Surrogate-model predictions

compound & space group & case & theory & result \\
\hline
bulk 2H-WS2 & - & Ca atom at an interstitial site [+2] & ML-predicted HSE06 & long-range migration barrier 1.34 eV \\
SiC & P63mc & vacancy-mediated barium diffusion, 4H, on Si's site, paired with a vacancy of Si, charge -2 & ML-r2SCAN & migration energy 4.03 eV \\